{"compound": "hexagonal MnK6Te4", "space_group": "P63mc", "method": "ML-r2SCAN+rVV10", "average electron effective mass [m0]": 0.35}